Estimated by a model fitted to DFT

| crystal | space group | case | method | binding energy (Fermi level at the conduction band minimum, energy released on pairing) [eV] |
|---|---|---|---|---|
| o-HfO₂ | No. 29 | Mg_Hf-As_Hf associate | surrogate HSE06 | -0.51 |